Neural-network predictions:

Calculations on NiDy2Se4 (I-42d) with ML-r2SCAN+rVV10 (remark: 4f levels left out) yield a predicted band gap of 0.7 eV. With ML-r2SCAN meta-GGA, we obtain for Ti4Zn19Cr7Cu14 (#11) a predicted band gap of 0.0 eV. Calculations on Ag2Al7 (P-31m) with ML-r2SCAN meta-GGA yield a predicted band gap of 0.0 eV. Calculations on Cr2Co21Si6 (Fm-3m) with ML-r2SCAN meta-GGA yield a predicted band gap of 0.0 eV.